At the ML-r2SCAN level, Sb4O(NO3)(PO4)3 (Cm, No. 8) (remark: without LO-TO splitting) shows a highest optical phonon frequency at Γ of 1323 1/cm.
According to ML-r2SCAN+rVV10, Tl2CeNpSe4 (P42/mcm, No. 132) (remark: without LO-TO splitting) has a highest optical phonon frequency at Γ of 166 1/cm.